Machine-learning estimates, not calculations

[estimated HSE06] alpha-Al₂O₃ in R-3c, rhombohedral, Fe-Ge pair (Fe_Al–Ge_Al): binding energy (positive if they attract) (Fe_Al(-1) + Ge_Al(+1) → Fe_Al–Ge_Al(0)) = 0.64 eV
[ML-HSE06] hexagonal La2O3 in P-3m1, C on La's site next to C on La's site: binding energy (positive if they attract) (C_La(+1) + C_La(+1) → C_La–C_La(+2)) = 1.2 eV
[surrogate HSE06] β-Ga2O3 in C2/m, As on O's site next to interstitial H: binding energy (positive if they attract) (between neutral defects) = 2.39 eV
[surrogate HSE06] β-Si3N4 in P63/m, Si on N's site next to Sn on Si's site: binding energy (positive if they attract) (between neutral defects) = 1.7 eV